A fitted model's guesses for possibly hypothetical materials

- MgBe₄Te₅ in I4̄m2, Te antisite on the Be site: ML-r²SCAN+rVV10 with HSE06 band edges (remark: further charges may be stable) ε(+1/0) − E_v 0.52 eV
- CuTaF8 in P21/c, interstitial Cu: ML-r²SCAN with HSE06 band edges (remark: further charges may be stable) ε(+1/0) − E_v 3.27 eV